Output of a DFT surrogate for materials that may not exist (not simulated directly).

formula, symmetry, case, theory, surface energy γ [J m⁻²]
DyRh2Ge2, I4/mmm, (116) surface, ML-PBEsol, 1.50